crystal & space group & functional & RI at 589 nm \\
\hline
K$_4$Cu$_2$BrCl$_4$F$_3$ & P$\bar{1}$, no. 2 & ML-r2SCAN+rVV10 shifted to the HSE06 gap & 1.72 \\